Estimated by a model fitted to DFT

Q: What does estimated HSE06 give for rhenium in place of one hafnium atom beside magnesium on the hafnium site in monoclinic HfO2 [P21/c]?
A: The binding energy (positive if they attract) (Mg_Hf(-2) + Re_Hf(0) → Mg_Hf–Re_Hf(-2)) is 0.13 eV.